Surrogate-model predictions

Within ML-HSE06, Se at a Si site paired with a H interstitial in silicon (remark: shallow levels aren't counted) is found to have a distance of the +1/0 level below the conduction band of 0.1 eV.
Within surrogate HSE06, Fe on the Al sublattice with the N_i defect as its nearest neighbour in wurtzite AlN [P63mc] (remark: shallow levels aren't counted) is found to have a transition level below conduction band (-1/-2) of 1.53 eV.
Within ML-HSE06, Ta in place of one Sn atom beside B on the Sn site in rutile SnO2 (remark: shallow levels aren't counted) is found to have a ε(+2/+1) measured down from the conduction band edge of 2.64 eV.
Ca on Y's site next to Sn on Y's site in bixbyite Y2O3 was studied in ML-HSE06 (remark: shallow levels aren't counted), where its +1/0 level below the conduction band minimum equals 5.1 eV.
Within ML-predicted HSE06, the Cu-on-Hf substitution in the first coordination shell of a vacancy on the O sublattice in HfZrO4 [Pc] (an ordered alloy) (remark: shallow levels aren't counted) is found to have a transition level below conduction band (+2/+1) of 4.96 eV.
A copper interstitial beside an oxygen vacancy in monoclinic HfO2 [P21/c] was studied in ML-HSE06 (remark: shallow levels aren't counted), where its depth of the +1/0 level below the CBM equals 0.81 eV.
Within surrogate HSE06, the first-neighbour pair formed by Ga at an interstitial site and an interstitial O atom in monoclinic Ga2O3 (remark: shallow levels aren't counted) is found to have a charge transition level (+3/+1) below the conduction band minimum of 2.46 eV.
N on C's site next to Pt on Si's site in 4H-SiC was studied in ML-HSE06 (remark: shallow levels aren't counted), where its energy of the +1/0 transition below the conduction band bottom equals 2.35 eV.
Within ML-estimated HSE06, a Sb_Si substitution beside substitutional gallium on the oxygen sublattice in alpha-quartz SiO2 (remark: shallow levels aren't counted) is found to have a depth of the +1/0 level below the CBM of 4.85 eV.
Within estimated HSE06, Zr at a site normally held by Si directly beside S substituting for N in β-Si3N4 (remark: shallow levels aren't counted) is found to have a E_C − ε(0/-1) of 1.41 eV.
Within estimated HSE06, a nearest-neighbor pair of an extra, interstitial N atom and Sn in place of one Ge atom in germanium (remark: shallow levels aren't counted) is found to have a 0/-1 thermodynamic level below the CBM of 0.08 eV.
Within surrogate HSE06, Be occupying one In site and a single Co interstitial on neighbouring sites in InGaZnO4 [P2/m] (an ordered alloy) (remark: shallow levels aren't counted) is found to have a E_C − ε(+2/+1) of 2.19 eV.
Within ML-predicted HSE06, the 1NN complex of the C-on-F substitution with a single Al atom replacing Ca in fluorite CaF2 (remark: shallow levels aren't counted) is found to have a -1/-2 transition level relative to the CBM (downward) of 0.11 eV.
Within estimated HSE06, a complex of Cl replacing an O atom and a V_O vacancy in A-type La2O3 (remark: shallow levels aren't counted) is found to have a CBM-referenced depth of ε(+2/+1) of 1.17 eV.
The O_S-S_i complex in 2H-MoS2 [P63/mmc] was studied in ML-HSE06 (remark: shallow levels aren't counted), where its +1/0 level below the conduction band minimum equals 1.18 eV.
Within ML-predicted HSE06, the S_O-Ti_Be complex in wurtzite BeO (remark: shallow levels aren't counted) is found to have a CBM-referenced depth of ε(-2/-4) of 0.14 eV.
A vanadium interstitial defect neighboring a H interstitial defect in baddeleyite (ZrO2) was studied in estimated HSE06 (remark: shallow levels aren't counted), where its (4+/3+) charge transition level below the CBM equals 3.01 eV.
A single B atom replacing Zr paired with In substituting for Zr at nearest-neighbour distance in zircon, ZrSiO4 was studied in ML-predicted HSE06 (remark: shallow levels aren't counted), where its depth of the -2/-3 level below the CBM equals 0.07 eV.
A complex of a Mo atom occupying a Si site and P on the Hf site in HfSiO4 [I41/amd] was studied in ML-HSE06 (remark: shallow levels aren't counted), where its transition level below conduction band (+1/-1) equals 2.9 eV.
Within ML-predicted HSE06, a nearest-neighbor pair of a missing boron atom and arsenic in place of one boron atom in cubic BAs [F-43m] (remark: shallow levels aren't counted) is found to have a charge transition level (0/-1) below the conduction band minimum of 0.98 eV.
Within ML-predicted HSE06, a chlorine atom occupying an oxygen site next to copper replacing a titanium atom in rutile TiO2 [P42/mnm] (remark: shallow levels aren't counted) is found to have a charge transition level (+3/+2) below the conduction band minimum of 2.94 eV.
Within ML-estimated HSE06, the C_O substitutional defect and a vacancy on the Zn sublattice on neighbouring sites in wurtzite ZnO (remark: shallow levels aren't counted) is found to have a transition level below conduction band (0/-2) of 0.02 eV.
The Ta_Cu-C_i pair in cuprite (Cu2O) was studied in estimated HSE06 (remark: shallow levels aren't counted), where its transition level below conduction band (+1/0) equals 1.49 eV.
Within ML-HSE06, a nearest-neighbor pair of a Ti atom occupying a B site and a N atom occupying a B site in bulk hexagonal BN (remark: shallow levels aren't counted) is found to have a ε(+1/0) measured down from the conduction band edge of 2.84 eV.
Within ML-predicted HSE06, S on O's site next to Ti on In's site in bixbyite In2O3 [Ia-3] (remark: shallow levels aren't counted) is found to have a +3/+1 level below the conduction band minimum of 1.25 eV.
Within surrogate HSE06, the F_N-Y_Ga complex in wurtzite GaN [P63mc] (remark: shallow levels aren't counted) is found to have a charge transition level (+2/0) below the conduction band minimum of 0.66 eV.
Within ML-HSE06, the Bi_C-Mn_i complex in C [Fd-3m] (remark: shallow levels aren't counted) is found to have a transition level below conduction band (+3/+2) of 4.57 eV.
Be on W's site next to interstitial Li in bulk 2H-WS2 was studied in surrogate HSE06 (remark: shallow levels aren't counted), where its energy of the -1/-2 transition below the conduction band bottom equals 0.83 eV.
A complex of substitutional Be on the Al sublattice and a Cr interstitial in zinc-blende AlAs was studied in ML-HSE06 (remark: shallow levels aren't counted), where its depth of the +1/0 level below the CBM equals 1.29 eV.
Within ML-predicted HSE06, the C_Ge-V_Ge pair in quartz-type GeO2 (remark: shallow levels aren't counted) is found to have a distance of the -1/-2 level below the conduction band of 1.88 eV.
Within estimated HSE06, the nearest-neighbour pair of a single H interstitial and the Sc_W substitutional defect in 2H-WSe2 [P63/mmc] (remark: shallow levels aren't counted) is found to have a ε(0/-1) measured down from the conduction band edge of 1.14 eV.
Interstitial Cr next to interstitial Sc in cubic Sc2O3 [Ia-3] was studied in ML-estimated HSE06 (remark: shallow levels aren't counted), where its energy of the 0/-1 transition below the conduction band bottom equals 0.31 eV.